At the ML-hybrid DFT (HSE06) level, monoclinic ScNbO₄ (P2/c, no. 13) shows a birefringence of 0.114.

At the ML-hybrid DFT (HSE06) level, tetragonal AgInGeSe₄ (I4̄, no. 82) shows a birefringence of 0.022.

At the ML-r2SCAN and HSE06 level, tetragonal FrO₃ (I4/mcm, no. 140) shows a birefringence of 0.143.

At the ML-hybrid DFT (HSE06) level, Al17P18H3 (Cm) shows a birefringence of 0.030.